## amorphous Bi0.06Si0.35Te0.59
ML-r2SCAN+rVV10 results
remark: a learned potential made the glass
formation energy: 0.01 eV/atom

## CaThP2 (R-3m)
ML-r²SCAN results
electronic permittivity by r2SCAN: 11.1